# Approximate values from a learned model (not calculations)

## Fm-3m PaN(100) on P-43m Cu3TaS4(110)
ML-r2SCAN+rVV10 results
minimum interfacial distance: 2.07 Å

## ZrIr6Ga5 [Immm]
ML-r²SCAN results
Im ε_inter at ħω = 1.25 eV: 21.7

## Y2Ir4InGe3 [P-4m2]
ML-r²SCAN results
lowest plasmon frequency: 17.5 eV

## Na3HfO7 [C222_1, orthorhombic]
ML-r2SCAN shifted to the HSE06 gap results
E_onset (direct absorption, α = 10/μm): 2.51 eV

## Os5B2P [I4/mcm]
ML-r²SCAN results
unscreened Drude plasma frequency ħω_p: 4.06 eV

## Ag2PtCl6 [R-3, rhombohedral]
ML-r2SCAN+rVV10 results
maximum phonon frequency: 333 cm⁻¹

## AgCuOTe [P4/nmm, tetragonal]
ML-r²SCAN results
cohesion energy calculated with SO coupling: 3.20 eV/atom

## Y5Ti4 [P-1, triclinic]
ML-r²SCAN results
Im ε_inter at ħω = 1.5 eV: 25.9